Surrogate-model predictions

monoclinic ZrO2, Cd on Zr's site next to W on Zr's site | ML-estimated HSE06 (remark: shallow levels aren't counted) | -2/-3 level, VBM-referenced: 5.15 eV
SiC, 0 state of As_Si–V_Si pair, 4H | ML-predicted r2SCAN | migration barrier: 4.61 eV
wurtzite BeO, B on Be's site next to Ca on Be's site | ML-HSE06 | fixed-charge binding energy (q = +2): -0.06 eV
crystalline InGaZnO4, with Ga and Zn ordered in rows, Ge on Ga's site next to Sr on Zn's site | ML-estimated HSE06 | neutral binding energy: 0.05 eV